Estimated by a model fitted to DFT

* monoclinic HfZrO4 [Pc, no. 7], Si_Hf–Zn_Zr, ordered arrangement of the alloy atoms: ML-estimated HSE (remark: shallow levels aren't counted) E_c − ε(2−/4−) 0.29 eV
* monoclinic HfO2, Li_Hf–N_O: ML-estimated HSE (remark: shallow levels aren't counted) E_c − ε(−/2−) 2.91 eV
* rhombohedral LaAlO3, C_Al–Ge_Al: estimated HSE (remark: shallow levels aren't counted) E_c − ε(4+/3+) 5.22 eV
* wurtzite AlN [P6_3mc, no. 186], Ga_Al–P_Al: ML-HSE (remark: shallow levels aren't counted) E_c − ε(0/2−) 0.67 eV
* alpha-quartz SiO2, Ba_Si–Zr_Si: ML-predicted HSE (remark: shallow levels aren't counted) E_c − ε(−/2−) 4.15 eV
* β-Ga2O3, Sr_Ga–V_Ga: ML-HSE (remark: shallow levels aren't counted) E_c − ε(3−/4−) 1.52 eV
* zircon-type HfSiO4, Mo_Hf–Sn_Si: ML-predicted HSE (remark: shallow levels aren't counted) E_c − ε(0/−) 2.28 eV
* sapphire (Al2O3), Li_Al–N_O: estimated HSE (remark: shallow levels aren't counted) E_c − ε(4+/3+) 7.32 eV